| Compound | Functional | Remark | Separation work [J/m2] |
|---|---|---|---|
| Ni(111)/Sr$_2$TiO$_4$(001) (K2NiF4 structure) interface | ML-r2SCAN+rVV10 | this method failed a lab check | 1.1 |